Surrogate-model predictions

According to ML-predicted HSE06, a C-for-O substitution paired with a Sc-for-Al substitution in theta-Al2O3 (remark: shallow levels aren't counted) has a transition level below conduction band (+3/+2) of 4.87 eV.

According to ML-predicted HSE06, Cl in an interstitial position paired with F in an interstitial position in h-BN (space group P63/mmc, hexagonal) has a binding energy (positive if they attract) (Fermi level at the conduction band's bottom) of 0.1 eV.